# Estimates from a network trained on simulations

Task: estimate the ML-RPBE result for the (01-12) surface plane of PtNi (R-3m).
Answer: Ead of O using RPBE 1.0 eV

Task: estimate the ML-r2SCAN+rVV10 with HSE06 band edges result for Pm-3m Ba3SnO(110) on Fm-3m PbSe(100) (remark: this method failed a lab check).
Answer: ΦBn -0.6 eV

Task: estimate the ML-r2SCAN+rVV10 result for In(CH₅N₃)₆(AlH₄)₂ (R-3).
Answer: formation energy per atom -0.3 eV per atom

Q: What does ML-r2SCAN meta-GGA give for (TiO₂)₀.₄₈₉(SiO₂)₀.₄₂₄(Al₂O₃)₀.₀₈₇ glass (remark: a learned potential made the glass)?
A: The ΔEf is -3.0 eV per atom.

Q: What does ML-HSE06 + spin-orbit coupling give for the GaSb/In₀.₀₆₂₅Ga₀.₉₃₇₅As₀.₀₆₂₅Sb₀.₉₃₇₅ heterojunction on a (001) In₀.₁₂₅Al₀.₈₇₅Sb substrate (remark: this method failed a lab check)?
A: The CBO (In₀.₀₆₂₅Ga₀.₉₃₇₅As₀.₀₆₂₅Sb₀.₉₃₇₅ − GaSb) is -0.1 eV.

Task: estimate the ML-r2SCAN+rVV10 with HSE06 band edges result for tetragonal AgAlS₂ (101) with a cubic Pd₃Sn (111) overlayer (remark: this method failed a lab check).
Answer: ΦBn 1.7 eV

Q: What does ML-r2SCAN+rVV10 with HSE06 band edges give for orthorhombic PdS₂ (001) with an orthorhombic Ni₂Si (101) overlayer (remark: this method failed a lab check)?
A: The ΦBn is 0.4 eV.

Q: What does ML-r2SCAN meta-GGA give for Nb4NiCu (P4/mcc)?
A: The ρ(300 K) is 90 μΩ cm.

Task: estimate the ML-r2SCAN meta-GGA result for Ca₆Pd₂Sn (Immm).
Answer: elastic shear modulus 17 GPa

Task: estimate the ML-r2SCAN meta-GGA result for a neutral Mn vacancy defect in Ba₃Mg₂Mn₂As₂O₅ (I4/mmm) (manganese-rich environment).
Answer: E_form 2.6 eV

Task: estimate the ML-r2SCAN meta-GGA result for K₂Pd₃Te₄ (Fmmm) (temperature: 300).
Answer: isotopically pure average lattice thermal conductivity at 300 K (r2SCAN, BTE) 0.6 W/m·K

Q: What does ML-r2SCAN with HSE06's shift give for Zr₀.₇₅Hf₀.₂₅O₀.₈₂N₀.₇₉ glass (remark: a learned potential made the glass; this method failed a lab check)?
A: The estimated Tauc band gap is 3.0 eV.